All results below come from a machine-learned surrogate that estimates what the named method would give; none is a calculation or measurement. Some random noise has been added.

Applied to Si-site Al neighboring Ge-site H in zincblende Si0.5Ge0.5 (chemically ordered alloy), ML-HSE06 gives the binding energy (positive if they attract) (between neutral defects) as 1.3 eV.
For an interstitial Cl atom complexed with an interstitial Ru atom in Si, the pairing energy for neutral pair from neutral constituents (positive if bound) at the ML-HSE06 level of theory is 0.4 eV.
The value we adopt for the ML-HSE06 complex binding energy (neutral defects, positive if bound) of interstitial Cr next to interstitial O in BN (F-43m) is about 3.8 eV.
What does ML-r²SCAN+rVV10 give for the relaxed work of separation (impurity left on the energetically preferred surface) of Au(001) on MoB₂(101̄4) (rhombohedral MoB₂ type) with S at a coverage of 1/4 ML between them (remark: this method has passed no lab check, and failed one on pairs that react)? 1.5 J/m^2.
Entry for the Zr–Cl complex (Zr(Si)–Cl(i)) in silicon-I: ML-HSE06 binding energy E_b (positive if bound) for neutral pair from neutral constituents = about 2.3 eV.
Question: For the Br_O–Ca_Be complex in wurtzite BeO (P63mc), what is the binding energy Eb (neutral pair from neutral constituents, energy cost of separating the pair) in ML-HSE06? Answer: about 0.23 eV.
For an interstitial Cr atom at the LaC₂/Si(001) interface (remark: an idealized interface), ML-r²SCAN gives the best-site segregation energy (interface minus semiconductor interior) as about -1.86 eV.
The binding energy for neutral pair from neutral constituents (positive if bound) for Ni on Ge's site next to interstitial Zn in diamond-cubic Ge (Fd-3m), according to ML-HSE06, is 1.98 eV.
For the binding energy E_b (positive if bound) for neutral pair from neutral constituents for the Sc–Sr complex (Sc_{Ge}–Sr_{Si}) in zinc blende SiGe (chemically ordered alloy), the ML-HSE06 value is 3.0 eV.
When one Au atom in an interstitial position at the plane of contact between Yb and Si(110) (remark: an idealized interface) is treated with ML-r²SCAN, the interface segregation energy is -4.17 eV.
Evaluating the binding energy (positive if they attract) (between neutral defects) for interstitial Cl next to interstitial Cu in diamond-cubic Ge (Fd-3m) with ML-HSE06 gives 0.7 eV.
The bulk-to-interface segregation energy obtained with ML-r²SCAN for one Li atom in an interstitial position at the interface of Cr₃Si on Si(110) (remark: an idealized interface) is about -0.5 eV.
